Machine-learning estimates, not calculations

compound	method	remark	interfacial work of separation [J/m2]
Im-3 CoSb3(110) on Pnnm PtO2(010)	surrogate r²SCAN+rVV10	-	2.7
ErAs (100) [Fm3̄m] deposited on BaO (100) [Fm3̄m]	surrogate r²SCAN+rVV10	this method failed a lab check: work of separation	1.1
CuS (0001) [P6₃/mmc] deposited on PdHg (101) [P4/mmm]	surrogate r²SCAN+rVV10	-	1.4
Sn (101) [I4₁/amd] deposited on CdBr₂ (0001) [P6₃mc] [4H polytype]	surrogate r²SCAN+rVV10	this method failed a lab check: work of separation	0.3